Within ML-r²SCAN, ThO2 in Pbcn is found to have a vibrational free energy (600 K) of -80 meV/atom. Ga2PdGe2 in I4/mmm was studied in ML-r²SCAN, where its vibrational free energy (600 K) equals -200 meV/atom. Al5Co2 in P6_3/mmc was studied in ML-r²SCAN, where its vibrational free energy (600 K) equals -76 meV/atom. Within ML-r2SCAN+U, Fe4MnZnO8 in F-43m is found to have a vibrational free energy (600 K) of -42 meV/atom. CaMg3Sn2 in C2/m was studied in ML-r²SCAN, where its vibrational free energy (600 K) equals -174 meV/atom. Ba2MgSe3 in Pnma was studied in ML-r²SCAN, where its vibrational free energy (600 K) equals -202 meV/atom. Within ML-r²SCAN, Al2Sr2O5 in Ima2 is found to have a vibrational free energy (600 K) of -42 meV/atom. Within ML-r²SCAN, CH2HgN5 in P2_1/c is found to have a vibrational free energy (600 K) of 58 meV/atom. Within ML-r²SCAN, potassium hexafluorozirconate (K2ZrF6) in P-3m1 is found to have a vibrational free energy (600 K) of -134 meV/atom. YbRh4Al8 in I4/mmm was studied in ML-r²SCAN, where its vibrational free energy (600 K) equals -109 meV/atom. Ag2MnSc2S6 in P21 was studied in ML-r²SCAN, where its vibrational free energy (600 K) equals -148 meV/atom. Within ML-r²SCAN, Cu4Si3Ag2Hg3S12 in Pmn21 is found to have a vibrational free energy (600 K) of -152 meV/atom. Within ML-r2SCAN+rVV10, Bi4Te5Se in Cm is found to have a vibrational free energy (600 K) of -265 meV/atom. Within ML-r²SCAN, La3SbO7 in Cmcm is found to have a vibrational free energy (600 K) of -77 meV/atom. Within ML-r²SCAN, La7Cu3 in P63mc is found to have a vibrational free energy (600 K) of -270 meV/atom. Within ML-r2SCAN+U, AlCoFrF6 in Imma is found to have a vibrational free energy (600 K) of -95 meV/atom. SrCaF4 in I4/mcm was studied in ML-r²SCAN, where its vibrational free energy (600 K) equals -100 meV/atom. Within ML-r²SCAN, SiTa4Te4S4 in F-43m is found to have a vibrational free energy (600 K) of -147 meV/atom. Within ML-r²SCAN, Zn3SrGe4O12 in C2 is found to have a vibrational free energy (600 K) of -47 meV/atom. Within ML-r2SCAN+rVV10, ScNaSiSe4 in I-4 is found to have a vibrational free energy (600 K) of -174 meV/atom. W2NiMgO8 in P1 was studied in ML-r2SCAN+U, where its vibrational free energy (600 K) equals -30 meV/atom. Ca3Al3SbSi2O14 in P321 was studied in ML-r²SCAN, where its vibrational free energy (600 K) equals -14 meV/atom. Co3Mo in P6_3/mmc was studied in ML-r²SCAN, where its vibrational free energy (600 K) equals -110 meV/atom. Within ML-r2SCAN+rVV10, AlRbSe2 in C2/c is found to have a vibrational free energy (600 K) of -191 meV/atom.